Surrogate-model predictions

film of tetragonal WB (001) on cubic MgAu (110) | surrogate r²SCAN+rVV10 | work of separation (WoS): 2.46 J/m2
Fm-3m Cu(110) on P2/c ZnWO4(010) | surrogate r²SCAN+rVV10 (remark: this method failed a lab check: work of separation) | work of separation (WoS): 0.97 J/m2